This document contains no calculations or measurements, only machine-learned estimates of what each named method would give. Some random noise has been added.

Property: relaxed work of adhesion; system: Ni (111) deposited over a sheet density of 1.0e15 Cl atoms per cm² on KTaO3 (110) (cubic perovskite structure) (remark: this method failed a lab check: a work of adhesion's change between two substrates); ML-estimated r2SCAN+rVV10 value: 0.7 J/m².
In ML-estimated r2SCAN, the work of separation (relaxed separated slabs minus the joined interface, per unit area, with the impurity on its preferred side) associated with the interface between Cd (0001) and B-ended ZrB2 (0001) (aluminium diboride structure) containing H at an areal density of 10.6 nm^-2 (remark: not checked against measurements) is 0.3 J/m².
The ML-estimated r2SCAN+rVV10 data give the relaxed film-substrate work of separation for a layer of In (101) on a substrate of SrMoO3 (110) (cubic perovskite structure) with H impurities at 2.7e14 cm⁻² sandwiched between them (remark: this method has passed no lab check, and failed one on pairs that react) as 0.3 J/m².
In the ML-estimated r2SCAN+rVV10 description of Si3N4 (0001) (β-silicon nitride structure) coated with Rh (001), with N at an areal density of 9.0 nm^-2 at the boundary (remark: this method failed its lab check), the work of separation (relaxed separated slabs minus the joined interface, per unit area, with the impurity on its preferred side) is about 2.0 J/m².
Modelling V-ended VB2 (0001) (aluminium diboride structure) coated with In (101), with H at an areal density of 13.0 nm^-2 at the boundary (remark: this method has passed no lab check, and failed one on pairs that react) with ML-estimated r2SCAN+rVV10, one finds that the interfacial work of separation (both surfaces relaxed, impurity retained by the one that binds it more strongly) is 1.0 J/m².
